* Cu3In in #166: ML-DFT-r2SCAN plasma frequency 7.9 eV
* ZrZnFe in #194: ML-DFT-r2SCAN plasma frequency 3.6 eV
* Li3Ir2Sb4 in #12: ML-r2SCAN+rVV10 plasma frequency 3.1 eV
* La5Th15Au12S4 in #35: ML-DFT-r2SCAN plasma frequency 2.2 eV
* Nb2WC in #194: ML-DFT-r2SCAN plasma frequency 3.9 eV
* AlGa3Au8S2 in I4: ML-DFT-r2SCAN plasma frequency 3.7 eV
* Eu3BiSb2Pd3 in #62: ML-DFT-r2SCAN plasma frequency 2.2 eV
* AlNi3AgAu8 in #139: ML-DFT-r2SCAN plasma frequency 5.0 eV
* Ba2ZnAg in I4/m: ML-r2SCAN+rVV10 plasma frequency 2.8 eV
* PdCuAuIn in #47: ML-DFT-r2SCAN plasma frequency 7.3 eV
* BaNi2Mg in #59: ML-DFT-r2SCAN plasma frequency 3.1 eV
* BaAg2Sn2 in C2/m: ML-DFT-r2SCAN plasma frequency 4.6 eV